Properties predicted by machine learning for known or invented materials:

* rhombohedral WMo<sub>2</sub>La<sub>3</sub>N<sub>9</sub> (R3c, No. 161): ML-r2SCAN birefringence 0.399
* rhombohedral strontium yttrium oxide (R-3m, No. 166): ML-r2SCAN and r2SCAN+rVV10 birefringence 0.046
* tetragonal Ta<sub>2</sub>Mg<sub>5</sub>PbO<sub>2</sub>N<sub>6</sub> (P4bm, No. 100): ML-r2SCAN, of the electrons alone, at long wavelengths birefringence 0.247
* ScGeS3 (Imm2): ML-r2SCAN and r2SCAN+rVV10 birefringence 0.389
* trigonal Cr<sub>2</sub>AgAcO<sub>8</sub> (P-3m1, No. 164): ML-HSE06 birefringence 0.069
* ScH10C7N6F3 (P-1): ML-r2SCAN and r2SCAN+rVV10 birefringence 0.282
* monoclinic B<sub>10</sub>H<sub>24</sub>BrN<sub>2</sub>NaO<sub>5</sub> (C2, No. 5): ML-r2SCAN and r2SCAN+rVV10 birefringence 0.041
* C9H11N3O2S (Cc): ML-r2SCAN, of the electrons alone, at long wavelengths birefringence 0.242
* tetragonal Cd<sub>12</sub>Zn<sub>9</sub>Mg<sub>2</sub>S<sub>23</sub> (P-42m, No. 111): ML-HSE06 birefringence 0.006
* monoclinic SnSrF<sub>5</sub> (C2/c, No. 15): ML-HSE06 birefringence 0.028
* orthorhombic GaZnLi<sub>2</sub>F<sub>7</sub> (Imma, No. 74): ML-HSE06 birefringence 0.011
* trigonal aluminum fluoride (P-3c1, No. 165): ML-HSE06 birefringence 0.001
* triclinic C<sub>30</sub>H<sub>37</sub>NO<sub>6</sub> (P1, No. 1): ML-HSE06, of the electrons alone, at long wavelengths birefringence 0.131
* triclinic Ag<sub>2</sub>LaKB<sub>2</sub>S<sub>6</sub> (P1, No. 1): ML-HSE06, of the electrons alone, at long wavelengths birefringence 0.241
* triclinic Sr<sub>3</sub>CaTa<sub>3</sub>O<sub>13</sub> (P1, No. 1): ML-r2SCAN, of the electrons alone, at long wavelengths birefringence 0.250
* Ba3AlS4Cl (Pnma): ML-r2SCAN and r2SCAN+rVV10 birefringence 0.034
* Mg4LaAsO8 (Cmmm): ML-r2SCAN and HSE06 birefringence 0.030
* SiTeO4 (P2/c): ML-PBEsol+U birefringence 0.211
* orthorhombic AuRb<sub>2</sub>S<sub>2</sub> (Immm, No. 71): ML-r2SCAN and r2SCAN+rVV10 birefringence 0.783
* AgAlSiTe4 (I-4): ML-HSE06 birefringence 0.020
* InAsF6 (R-3m): ML-r2SCAN birefringence 0.020
* orthorhombic In<sub>2</sub>Ba<sub>5</sub>Ge<sub>4</sub>O<sub>15</sub> (Pmmn, No. 59): ML-HSE06 birefringence 0.028
* monoclinic Ba<sub>4</sub>TeSeO<sub>10</sub> (C2/c, No. 15): ML-r2SCAN birefringence 0.036
* trigonal Be<sub>2</sub>NaCs<sub>3</sub>F<sub>8</sub> (P-3m1, No. 164): ML-HSE06 birefringence 0.004
* monoclinic MgY<sub>4</sub>O<sub>7</sub> (C2/m, No. 12): ML-HSE06 birefringence 0.054
* CsCaF3 (Pm-3m): ML-HSE06 birefringence 0.000
* hexagonal Zn<sub>3</sub>Si<sub>2</sub>GeO<sub>9</sub> (P6<sub>3</sub>/mmc, No. 194): ML-HSE06, of the electrons alone, at long wavelengths birefringence 0.016
* monoclinic GeNb<sub>3</sub>O<sub>9</sub> (Cc, No. 9): ML-r2SCAN+U and HSE06 birefringence 0.181
* orthorhombic yttrium fluoride (Cmcm, No. 63): ML-r2SCAN birefringence 0.039
* monoclinic CaBa<sub>5</sub>Te<sub>6</sub> (C2/m, No. 12): ML-HSE06 birefringence 0.001
* monoclinic InMg<sub>2</sub>SbO<sub>6</sub> (P2<sub>1</sub>/m, No. 11): ML-HSE06 birefringence 0.051
* orthorhombic Ga<sub>4</sub>InSc<sub>7</sub>O<sub>18</sub> (Imm2, No. 44): ML-r2SCANh, of the electrons alone, at long wavelengths birefringence 0.031